Machine-learning estimates (not calculations).

Within ML-r²SCAN, Sr2BiRh4IO9 (Pnma, orthorhombic) is found to have an isotopically pure average lattice thermal conductivity at 300 K (r2SCAN, BTE) of 6.0 W/m·K.
CeCl2F (C2/c) (at 300 K) was studied in ML-r²SCAN+U, where its phonon thermal conductivity of the isotopically pure crystal equals 1.73 W/m·K.